# Surrogate-model predictions for materials that may not exist (not calculations)

## BaKAsO₄ (Pnma)
ML-r2SCAN results
hole mass: 4.9 m_e